Surrogate-model predictions for known or invented materials (not simulated directly)

Q: What does ML-DFT-r2SCAN give for Ti2Si3 (Fmmm, no. 69)?
A: The estimated VBM–CBM gap is 0.0 eV.

Task: estimate the ML-DFT-r2SCAN result for La3Cu3Ga8 (Immm, no. 71).
Answer: estimated VBM–CBM gap 0.0 eV

Q: What does ML-r²SCAN+rVV10 give for PdTeBr2 (P-1, no. 2)?
A: The estimated VBM–CBM gap is 0.8 eV.

Task: estimate the ML-optB86b-vdW result for BaAg (Cmcm, no. 63).
Answer: estimated VBM–CBM gap 0.0 eV

Q: What does ML-r²SCAN+U give for YMnInO5 (P21/c)?
A: The estimated VBM–CBM gap is 2.1 eV.

Task: estimate the ML-DFT-r2SCAN result for AuSb2O6 (P21/c, no. 14).
Answer: estimated VBM–CBM gap 0.1 eV

Task: estimate the ML-DFT-r2SCAN result for Li4RhRu8 (Pmm2, no. 25).
Answer: estimated VBM–CBM gap 0.0 eV

Q: What does ML-DFT-r2SCAN give for TiMn6ZnNi2Rh4 (C2, no. 5)?
A: The estimated VBM–CBM gap is 0.0 eV.

Task: estimate the ML-r²SCAN+rVV10 result for P12H8CuN4S2 (C2/c).
Answer: estimated VBM–CBM gap 1.1 eV

Q: What does ML-DFT-r2SCAN give for Zr3Tl2B4 (C2/m, no. 12)?
A: The estimated VBM–CBM gap is 0.0 eV.

Q: What does ML-DFT-r2SCAN give for Fr2BaSiBi8F10 (P21/m, no. 11)?
A: The estimated VBM–CBM gap is 0.7 eV.

Q: What does ML-r²SCAN+U give for Ba2LaCu3O6F (Pmmm, no. 47)?
A: The estimated VBM–CBM gap is 0.7 eV.